Properties predicted by machine learning for real and hypothetical materials (not first-principles results)

According to ML-r²SCAN, Ca2MgGa3N5 (space group P-1) has a bulk modulus of elasticity of 126 GPa.